Q: What does ML-HSE06+SOC give for the GaP/Al$_{0.25}$Ga$_{0.75}$As$_{0.1875}$P$_{0.8125}$ interface on a (001) GaAs substrate (remark: this method failed a lab check)?
A: The valence-band offset (GaP minus Al$_{0.25}$Ga$_{0.75}$As$_{0.1875}$P$_{0.8125}$) is 0.09 eV.